{"formula": "K2AlInSeS3", "sg": "P-1", "xc": "ML-DFT-r2SCAN", "electron effective mass m* [m_e]": 0.37}
{"formula": "GaSnO(AgO₃)", "sg": "Pnma", "xc": "ML-DFT-r2SCAN", "electron effective mass m* [m_e]": 0.271}
{"formula": "SrIn₂Te₂Se₂", "sg": "Cccm", "xc": "ML-r²SCAN+rVV10", "electron effective mass m* [m_e]": 0.35}
{"formula": "Hg₃Te₂Br₂", "sg": "I2₁3", "xc": "ML-r²SCAN+rVV10", "electron effective mass m* [m_e]": 0.44}
{"formula": "Y₂Zn₅In₂Te₁₁", "sg": "P1", "xc": "ML-r²SCAN+rVV10", "electron effective mass m* [m_e]": 0.51}
{"formula": "Nb₃SBr₄Cl₃", "sg": "P3m1", "xc": "ML-r²SCAN+rVV10", "electron effective mass m* [m_e]": 3.5}
{"formula": "C₁₈H₂₂As₄O₄", "sg": "P1̄", "xc": "ML-r²SCAN+rVV10", "electron effective mass m* [m_e]": 3.7}
{"formula": "Li₅Tb₃HoC₄O₁₆F", "sg": "R3c", "xc": "ML-DFT-r2SCAN", "electron effective mass m* [m_e]": 2.01}